| Formula | Space group | Method | Remark | Result |
|---|---|---|---|---|
| BrFTeTh | P-4m2, tetragonal | ML-r2SCAN+rVV10 shifted to the HSE06 gap | - | predicted onset above band gap 0.378 eV |
| FeIn2Mg6 | P-62m, hexagonal | ML-r2SCAN meta-GGA | - | reflectance (650 nm) 72.6 % |
| LaNi2Ru2 | C2/m, monoclinic | ML-r2SCAN meta-GGA | - | interband ε2 (0.75 eV) 64 |
| I4PoSSr4 | Cc, monoclinic | ML-r2SCAN+rVV10 | - | hole mass (along c) 1.82 m_e |
| Lu5O12Sc3 | I212121, orthorhombic | ML-r2SCAN + SOC | - | r2SCAN gap with the coupling 4.32 eV |
| AlAs6Ni | C2/m, monoclinic | ML-r2SCAN meta-GGA | - | states at the Fermi level 0.340 per eV per atom |
| H5O10P3 | P-1, triclinic | ML-r2SCAN+rVV10 | - | elastic constant (C33) 47 GPa |
| Cu3O2Se6 | C2221, orthorhombic | ML-r2SCAN meta-GGA | probably metallic, and in good metals electrons carry most of the heat | minimum lattice thermal conductivity 0.416 W/(m K) |